| formula | space group | theory | birefringence at long wavelengths |
|---|---|---|---|
| Na2CeMnO6 | C2/m | ML-r2SCAN+U shifted to the HSE06 gap | 0.172 |
| In3Fe11Bi10O36 | P1 | ML-r2SCAN+U shifted to the HSE06 gap | 0.041 |
| Cs3ScV2O8 | P-3m1 | ML-r2SCAN shifted to the HSE06 gap | 0.038 |
| KNaH14C14 | P-1 | ML-r2SCAN+rVV10 shifted to the HSE06 gap | 0.220 |
| YK(SeO4)2 | R-3 | ML-r2SCAN shifted to the HSE06 gap | 0.0219 |
| Bi2OSe2 | C2/m | ML-r2SCAN shifted to the HSE06 gap + spin-orbit coupling | 0.49 |
| C6H7PO2 | P-1 | ML-r2SCAN+rVV10 shifted to the HSE06 gap | 0.176 |
| SrTmCo4O7 | P1 | ML-r2SCAN+U shifted to the HSE06 gap | 0.135 |